Properties predicted by machine learning for real and hypothetical materials (not calculations)

- SrRh5Si2 (space group Immm): ML-DFT (r2SCAN) interband ε2 (1.25 eV) 32.7
- YRh3P7 (space group Cm, no. 8): ML-DFT (r2SCAN) interband ε2 (1.25 eV) 7.4